Surrogate-model predictions (not simulated directly).

At the ML-r2SCAN+U level, Ac2 Co1 O6 Tl1 in I4/mmm, No. 139 shows an estimated band gap of 1.39 eV.